ML estimates for materials that may not exist (not simulated directly).

Calculations on CsYO2 (space group R-3m) with ML-DFT (r2SCAN) yield an E(VB) − E(VB−1) of 0.001 eV.
Calculations on CoNi4Zn (space group C2/m) with ML-DFT (r2SCAN) yield a C11 of 326 GPa.
Calculations on orthorhombic Y<sub>3</sub>Sn<sub>4</sub> (space group Cmcm) with ML-DFT (r2SCAN) yield a crystal binding energy relative to isolated atoms of 4.37 eV/atom.
Calculations on tetragonal Sb<sub>2</sub>O<sub>2</sub>ICl (space group P4mm) with ML-r2SCAN+rVV10 shifted to the HSE06 gap yield an estimated E<sub>onset</sub> − E<sub>g</sub> of 0.908 eV.
Calculations on monoclinic Pb<sub>4</sub>TiO<sub>6</sub> (space group Cc) with ML-DFT (r2SCAN) yield a maximum e<sub>31</sub>,f of a clamped film of 0.57 C/m².
With ML-DFT (r2SCAN), we obtain for monoclinic AgIn<sub>4</sub> (space group C2/m) a mean imaginary dielectric constant ε₂ due to interband transitions at wavelengths of 800 to 2500 nm of 63.3.
With ML-DFT (r2SCAN), we obtain for Ta6NbRu2 (space group C2/m) a crystal binding energy relative to isolated atoms of 7.69 eV/atom.
With ML-r2SCAN+rVV10, we obtain for monoclinic Ag<sub>2</sub>ZrF<sub>7</sub> (space group P2<sub>1</sub>/c) a maximum plasma energy ħω_p of 0.77 eV.
With ML-DFT (r2SCAN), we obtain for Y2Ir3Si5 (space group Ibam) an electronic density of states at the Fermi level N(E<sub>F</sub>) of 0.331 per eV per atom.
Calculations on SrRuO4 (space group I41/a) (at 300 K) with ML-DFT (r2SCAN) yield a phonon frequency below which 50% of the heat is carried of 54.1 1/cm.
With ML-r2SCAN+U, we obtain for triclinic As(PO<sub>4</sub>)F (space group P-1) a specific heat c<sub>v</sub> at 298 K of 0.610 J/g·K.
With ML-hybrid DFT (HSE06), we obtain for spinel CdSc<sub>2</sub>Se<sub>4</sub> an estimated smallest direct gap of 1.32 eV.
With ML-r2SCAN+U, we obtain for Ca2Mn3Al4Mo3O18 (space group P-1) an energy offset ΔE to the next same-spin valence band of 0.039 eV.
With ML-DFT (r2SCAN), we obtain for monoclinic Ti<sub>5</sub>MnVRe<sub>4</sub> (space group P2/c) a C<sub>abs</sub>/V of a small sphere in water (700–1350 nm) of 4.39 μm²/μm³.
With ML-DFT (r2SCAN), we obtain for orthorhombic Sr<sub>2</sub>CoPdBi<sub>4</sub> (space group Amm2) a maximum spin moment within an atomic sphere of 1.56 μB.
Calculations on triclinic AlBiSbAsSe<sub>3</sub> (space group P-1) with ML-r2SCAN shifted to the HSE06 gap + spin-orbit coupling yield a Δn at 589 nm of 0.81.